# Machine-learning estimates (not calculations)

Calculations on CaY4Mg3O10 [I4/mmm] with ML-r2SCANh yield an electronic contribution to the dielectric constant of 3.65.
Calculations on a Cu3TaS4(110) [P-43m]/GdNbO4(010) [C2/c] heterostructure with ML-r2SCAN+rVV10 with HSE06 band edges (remark: 4f levels left out) yield a ΔEv (film relative to the substrate) of 3.10 eV.
Calculations on a K substitutional on Ba (KBa) in hexagonal BaHfSi3O9 [#188] with ML-r2SCAN with HSE06 band edges (remark: further charges may be stable) yield an ε(0/-) − Ev of 1.34 eV.
With ML-DFT (r2SCAN), we obtain for monoclinic CaTiSi2 [#11] a bulk modulus B0 of 90 GPa.